ML-r²SCAN predicts that Rb₂BiWO₄(VO₄) (No. 73) has a vibrational free energy at 200 K of 36 meV atom⁻¹.
ML-r²SCAN predicts that Co5Cu2Al (Pbam) has an unscreened Drude ħω_p of 5.0 eV.